compound & symmetry & system & functional & remark & result \\
\hline
zirconium nitride/zinc sulfide (001) stack & - & - & ML-DFT (r2SCAN) & - & interfacial energy γ 0.7 J/m² \\
Sc$_{31}$TlO$_{32}$(O$_2$)$_{16}$ & Cm, #8 & - & ML-DFT (r2SCAN) & - & estimated E$_g$ 3.3 eV \\
BaMnO$_2$Se & Cmcm, #63 & (0 1 0) surface & ML-DFT (r2SCAN) & - & IP 5.3 eV \\
ordered In$_{0.5}$Al$_{0.5}$Cu & Fm$\bar{3}$m, #225 & copper–indium anti-site defect pair, charge: 0 & ML-DFT (r2SCAN) & - & energy cost of swapping two nearby atoms 0.5 eV \\
Ba3W2O9 & R-3m & - & ML-DFT (r2SCAN) & - & estimated E$_g$ 3.7 eV \\
ordered Hf$_{0.5}$Zr$_{0.125}$Ti$_{0.375}$ & Pmm2, #25 & (0 1 0) surface & ML-RPBE & - & RPBE adsorption energy of H -0.9 eV \\
bismuth selenide monolayer in contact with tantalum (110) & - & - & ML-r2SCAN+rVV10 & - & unrelaxed W$_{sep}$ 5.5 J/m² \\
(Te$_{12}$)(CO$_2$) & C2/m, #12 & - & ML-HSE06+D3 & - & estimated E$_g$ 0.3 eV \\
Fr2KI3 & Fm-3c & - & ML-r2SCAN+rVV10 & - & hole effective mass 3.2 mₑ \\
TlInGaI$_3$ & P2$_1$/m, #11 & - & ML-r2SCAN and r2SCAN+rVV10 & - & high-frequency relative permittivity 7.6 \\
MnNbO$_4$ & P$\bar{1}$, #2 & migration of the manganese vacancy, ion charge: 2, path: the easiest & ML-r2SCAN on a learned potential's paths & - & E$_{mig}$ 1.8 eV \\
Rh$_2$As & I4/mmm, #139 & (1 0 3) surface & ML-DFT (r2SCAN) & - & γ$_{surf}$ 1.6 J/m² \\
NiRuPt$_6$ & C2/m, #12 & - & ML-DFT (r2SCAN) & - & B$_0$ 259 GPa \\
Pnma HfSi(001) on I-42d CuGaS2(110), fit 2 & - & - & ML-r2SCAN+rVV10 with HSE06 band edges & this method failed a lab check & Schottky barrier to the conduction band 1.0 eV \\
amorphous Si$_{0.95}$Ti$_{0.05}$O$_{1.29}$N$_{0.48}$ & - & - & ML-DFT (r2SCAN) & a learned potential made the glass & estimated electronic band gap taking tail states into account 2.3 eV \\
amorphous Ga$_2$O$_3$-Y$_2$O$_3$ (molar ratio 70:30) & - & - & ML-r2SCAN+rVV10 & a learned potential made the glass & volumetric mass density 5.2 g/cm3 \\
K3GdSc2O6 & C2/m & - & ML-DFT (r2SCAN) & - & Tr(κ$_L$)/3 of the isotopically pure material at 300 K (BTE, r2SCAN functional) 5 W/mK \\
amorphous Ta65Si35 oxide & - & - & ML-DFT (r2SCAN) & a learned potential made the glass & energy of formation (E$_{form}$) -2.9 eV atom⁻¹ \\
AgSnBr$_3$ & R3c, #161 & - & ML-DFT (r2SCAN) & - & ion-clamped dielectric constant (r²SCAN) 4.8 \\
junction between GaSb$_{0.9375}$As$_{0.0625}$ and In$_{0.75}$Al$_{0.25}$As$_{0.9375}$Sb$_{0.0625}$, (001) orientation, at the in-plane lattice constant of In$_{0.9375}$Ga$_{0.0625}$As & - & - & ML-HSE06 with spin–orbit coupling & this method failed a lab check & VBM of GaAs$_{0.0625}$Sb$_{0.9375}$ relative to In$_{0.75}$Al$_{0.25}$As$_{0.9375}$Sb$_{0.0625}$ 0.6 eV \\
dirhodium phosphide/O-terminated diamond (001) stack & - & - & ML-r2SCAN with HSE06 band edges & this method failed a lab check & Schottky barrier to the conduction band 3.1 eV \\
amorphous Al$_2$O$_3$–MgO–La$_2$O$_3$–SiO$_2$ (32.1 mol% Al$_2$O$_3$, 50 mol% MgO, 10.7 mol% La$_2$O$_3$, 7.1 mol% SiO$_2$) & - & - & ML-DFT (r2SCAN) & a learned potential made the glass & estimated electronic band gap taking tail states into account 3.9 eV \\
ordered Cd$_{0.5}$Zn$_{0.5}$MnTe$_2$ & P$\bar{4}$2m, #111 & - & ML-hybrid DFT (HSE06) & - & estimated E$_g$ 2.5 eV \\
amorphous Y84Nb16 oxynitride with 41% N & - & - & ML-r2SCAN with HSE06's shift & a learned potential made the glass; this method failed a lab check & estimated E$_g$ (Tauc) 3.2 eV \\